Estimated by a model fitted to DFT

Compound	Space group	Case	Functional	Result
gallium monoarsenide	-	nearest-neighbor Ti_Ga–Li_i pair	ML-predicted HSE06	pair binding energy for E_F at the VBM (positive = bound) -0.29 eV
monoclinic ZrO2	P21/c	B on Zr's site next to interstitial Be	estimated HSE06	pair binding energy for (B_Zr-Be_i)[−2] from B_Zr[−2] + Be_i[0] (positive = bound) 2.09 eV
3C-SiC	F-43m	P on C's site next to a vacancy of C	estimated HSE06	pair binding energy for (P_C-V_C)[0] from P_C[+1] + V_C[0] + e⁻ (positive = bound) 0.91 eV
zinc blende Si0.5Ge0.5	-	nearest-neighbor Fe_Ge–V_Si pair, ordered alloy	surrogate HSE06	pair binding energy for (Fe_Ge-V_Si)[+1] from Fe_Ge[+1] + V_Si[0] (positive = bound) 1.18 eV
zinc-blende ZnS	F-43m	Mo on Zn's site next to Na on Zn's site	surrogate HSE06	pair binding energy for (Mo_Zn-Na_Zn)[+1] from Mo_Zn[+2] + Na_Zn[−1] (positive = bound) 0.88 eV
rutile GeO2	P42/mnm	Ga on Ge's site next to Ni on Ge's site	estimated HSE06	pair binding energy for (Ga_Ge-Ni_Ge)[−1] from Ga_Ge[−1] + Ni_Ge[0] (positive = bound) 0.08 eV
α-quartz silicon(IV) oxide	-	nearest-neighbor Lu_Si–Li_i pair	estimated HSE06	pair binding energy for E_F at the VBM (positive = bound) -0.03 eV
monoclinic hafnium dioxide	P21/c	nearest-neighbor V_O–Na_i pair	ML-HSE06	pair binding energy for Fermi level at the host's own trapped hole's level (positive = bound) -0.13 eV
α-aluminium oxide	R-3c	nearest-neighbor Ti_Al–Na_i pair	surrogate HSE06	pair binding energy for neutral defects (positive = bound) 2.69 eV
CuAu-type In0.5Ga0.5As	-	nearest-neighbor Sb_In–K_i pair, ordered alloy	ML-HSE06	pair binding energy for E_F at the CBM (positive = bound) -0.28 eV
wurtzite beryllium monoxide	P63mc	nearest-neighbor Cr_i–Li_i pair	estimated HSE06	pair binding energy for (Cr_i-Li_i)[+1] from Cr_i[0] + Li_i[+1] (positive = bound) 0.58 eV
cadmium(II) telluride	-	nearest-neighbor Al_Cd–Ga_Te pair	ML-HSE06	pair binding energy for (Al_Cd-Ga_Te)[0] from Al_Cd[+1] + Ga_Te[−1] (positive = bound) 0.62 eV
hafnon (hafnium(IV) silicate)	-	nearest-neighbor Se_O–Sr_Si pair	surrogate HSE06	pair binding energy for (Se_O-Sr_Si)[+2] from Se_O[+2] + Sr_Si[0] (positive = bound) 3.92 eV
elemental silicon	-	nearest-neighbor Co_i–Li_i pair	ML-HSE06	pair binding energy for E_F at the CBM (positive = bound) 0.27 eV
hexagonal lanthanum(III) oxide	P-3m1	nearest-neighbor P_La–V_O pair	estimated HSE06	pair binding energy for E_F at the CBM (positive = bound) 0.9 eV
germanium	-	nearest-neighbor Ga_Ge–Ge_i pair	estimated HSE06	pair binding energy for (Ga_Ge-Ge_i)[+1] from Ga_Ge[−1] + Ge_i[+2] (positive = bound) 1.13 eV